Surrogate-model predictions

c-Si, substitutional Ag on the Si site directly beside Sb substituting for Si by ML-predicted HSE06 => binding energy (positive if they attract) (Fermi level at mid-gap) 0.54 eV
zinc-blende ZnTe, -1 state of Co in interstitial configuration by estimated r2SCAN => hopping barrier for long-range diffusion 0.51 eV
4H-SiC, complex of F replacing a C atom and a Na interstitial by estimated HSE06 => reaction energy gain for F_C(0) + Na_i(+1) → F_C–Na_i(+1) 1.15 eV
LiTaO3, mobile interstitial Ru with charge +2, rhombohedral by surrogate r2SCAN => migration barrier 2.41 eV
β-Ga2O3, nearest-neighbour pair of an empty O lattice site and Na occupying one Ga site by ML-HSE06 (remark: shallow levels aren't counted) => transition level above valence band (0/-2) 3.62 eV
rock-salt MgO, Ca on Mg's site next to interstitial H by surrogate HSE06 (remark: shallow levels aren't counted) => +1/-1 level, VBM-referenced 4.76 eV
zinc-blende GaP (space group F-43m), B_Ga-Si_Ga pair by surrogate HSE06 => binding energy when E_F lies at the conduction band's bottom -0.04 eV
bulk hexagonal BN, Ge-on-B substitution in the first coordination shell of a vacancy left by a missing B atom by estimated HSE06 (remark: shallow levels aren't counted) => transition level above valence band (-1/-2) 3.78 eV